| Crystal | Symmetry | Case | Theory | Remark | Result |
|---|---|---|---|---|---|
| CaSiTeO6 | #149 | - | ML-r2SCAN | - | mean lattice thermal conductivity with one isotope of each element at 300 K by the Boltzmann equation in r2SCAN 14 W/(m K) |
| AcZr4Ni3C2Se6 | R-3m | neutral C vacancy, C-rich | ML-r2SCAN | - | defect formation energy 1.4 eV |
| Co(0001) coating on Ga2O3(11−20) (corundum type) | - | - | ML-r²SCAN+rVV10 with HSE06 band edges | - | electron barrier 0.9 eV |
| amorphous Si84Al16 oxynitride with 47% N | - | - | ML-r²SCAN+rVV10 | a learned potential made the glass | Young's modulus 163 GPa |
| largely disordered Ni3Sr gate electrode on a-ZrO2 | - | - | ML-r2SCAN | a learned potential made the glass; this method failed a lab check | effective work function 3.6 eV |
| C18H10Cl2Se2S2 | P-1 | - | ML-HSE06 | - | estimated band gap 3.0 eV |
| Pd5AgAs | #123 | - | ML-r2SCAN | - | plasma frequency 5.1 eV |
| BaNi3CoO8 | R-3m | - | ML-r²SCAN+U | - | energy of formation -1.3 eV/atom |
| SrSc8Zn18H3(0001) | #187 | - | ML-r2SCAN | - | work function 3.0 eV |
| Mo3Si/AlGaN2(0001) metal-semiconductor junction | - | - | ML-r²SCAN with HSE06 band edges | this method failed a lab check | electron barrier 1.6 eV |
| Pt2PdIn | #69 | - | ML-r2SCAN | - | bulk modulus 193 GPa |
| I-42d CuAlS2(101) with a Pnma LaScO3(100) overlayer | - | - | ML-r²SCAN+rVV10 | this method failed a lab check | work of separation 1.4 J/m² |
| BL RuNBr | - | - | ML-r²SCAN+rVV10 | this method failed a lab check | work of separation 0.29 J/m² |
| Nb3Au/AlSb(001) metal-semiconductor junction | - | - | ML-r²SCAN with HSE06 band edges | this method failed a lab check | electron barrier 1.0 eV |
| IrB4 | #12 | - | ML-r2SCAN | - | bulk modulus 256 GPa |
| Sr2ZrPt4Sn3 | P-4m2 | - | ML-r2SCAN | - | plasma frequency 3.0 eV |
| junction between BaHf0.75Ge0.25O3 and Sr0.5Pb0.5SnO3 on a (001) Ca0.5Pb0.5HfO3 substrate | - | - | an ML model of a dielectric-dependent hybrid with spin–orbit coupling | this method failed a lab check | electron barrier from the first layer into the second -2.0 eV |
| amorphous Ba0.45Si0.34Se0.21 | - | - | ML-r²SCAN with HSE06's shift | a learned potential made the glass; this method failed a lab check | estimated Tauc gap 2.0 eV |
| ZnMnF4 | I-4 | - | ML-r2SCAN | - | energy of formation -2.7 eV/atom |
| Ca2Pt7AlP3 | #119 | - | ML-r2SCAN | - | shear modulus 56 GPa |
| TiIr3 on ZnO(10-10) | - | - | ML-r2SCAN | - | interface energy 0.9 J/m² |
| YSc3Nb4O12 | #39 | - | ML-r²SCAN, quasi-harmonic to first order | - | mean linear thermal expansion at 300 K by r2SCAN 6 10⁻⁶/K |
| Rb2LiAmBr6 | #225 | - | ML-HSE06 | - | estimated band gap 2.4 eV |
| Cs4CdGe2O7 | #2 | - | ML-r2SCAN | without LO-TO splitting | top optical phonon 793 cm-1 |